Calculated results with some random noise added

According to approximate HSE06, La replacing an Al atom in α-Al2O3 has a thermodynamic +1/0 level above the valence band of 0.86 eV.
At the approximate HSE06 level, substitutional N on the O site directly beside the N-on-O substitution in polar orthorhombic HfO2 (Pca21) shows a thermodynamic charge transition level (+1/-2) from the valence band of 2.7 eV.